Machine-learning estimates, not calculations

With estimated r2SCAN+rVV10, we obtain for I41/amd Mo2N(101) on Fm-3m Mg2Si(110) (remark: this method failed a lab check: work of separation) a work of separation of 3.2 J/m².